Properties predicted by machine learning for materials that may not exist (not calculations)

When a neutral oxygen vacancy (V_O) in Cd₂DyTaO₆ (space group I4/m, #87) (O-rich) is calculated with ML-r2SCAN, the defect formation enthalpy ΔH_f is 4.73 eV. When a dilute Zr dopant in ruthenium metal (Ru) (space group P6₃/mmc, #194) is calculated with ML-r2SCAN, the dissolution energy from the elemental solute is -0.27 eV.